At the ML-r²SCAN+rVV10 level, monoclinic CH6F6N3As (#8) shows an elastic stiffness C33 of 32 GPa.
According to ML-DFT-r2SCAN, LaScNiO4 (Pnna) (at 300 K) has an isochoric volumetric heat capacity of 2.71 MJ/(m³ K).
At the ML-r²SCAN shifted to the HSE06 gap level, Li5La2Zn2GaAs6 (P-1) shows a photon energy at which the direct absorption coefficient reaches 10 μm⁻¹ of 2.07 eV.
According to ML-DFT-r2SCAN, rhombohedral Ga3In2Zn (#166) has a visible light transmittance of a 10 nm film of 10.7 %.